Approximate values: calculated results with some random noise added.

In the approximate r2SCAN with HSE06 band edges description of MoNi4 on diamond(001) (remark: this method failed its lab check), the n-SBH is 4.46 eV.
For the n-SBH of Pd2Ge(10-11) (P-62m)/ScAuSn(110) (F-43m) (remark: this method failed a lab check: a barrier's change between two metals on one substrate), approximate r2SCAN+rVV10 with HSE06 band edges yields about 0.64 eV.
In approximate r2SCAN+rVV10 with HSE06 band edges, the n-SBH associated with V2GaC(0001) (P63/mmc)/SiC(110) (F-43m) (remark: this method failed a lab check: a barrier's change between two metals on one substrate) is -0.09 eV.
With exchange and correlation described by approximate r2SCAN with HSE06 band edges, the n-SBH for Ta5Si3 on Si(001), with segregated Se (remark: this method failed its lab check) is -0.02 eV.
Going by approximate r2SCAN+rVV10 with HSE06 band edges, the n-SBH for ZrS(001) (P4/nmm)/V2O5(001) (P21/m) (remark: this method failed a lab check: a barrier's change between two metals on one substrate) should be about -0.1 eV.
If approximate r2SCAN with HSE06 band edges is used for LaZn on top of β-Ga2O3(100) (remark: this method failed its lab check), the resulting n-SBH is about 0.1 eV.
For P4/nmm ZrSiSe(001) on Pmn21 Cu2ZnSiS4(010) (remark: this method failed a lab check: a barrier's change between two metals on one substrate), the approximate r2SCAN+rVV10 with HSE06 band edges n-SBH is about 1.98 eV.
If you need the n-SBH for CoSi2 on top of Si(110), with segregated Zr (remark: this method failed its lab check), approximate r2SCAN with HSE06 band edges gives 0.18 eV.
Result for RhO2 on top of F-terminated diamond(111) (remark: this method failed its lab check), approximate r2SCAN with HSE06 band edges level, n-SBH: 3.11 eV.
In the case of ZrIr2 on α-Ga2O3(11-20) (remark: this method failed its lab check), the n-SBH from approximate r2SCAN with HSE06 band edges is about 0.54 eV.
We report the approximate r2SCAN+rVV10 with HSE06 band edges n-SBH for Fe(110) (Im-3m)/La2O3(110) (Ia-3) (remark: this method failed a lab check: a barrier's change between two metals on one substrate) as 1.2 eV.
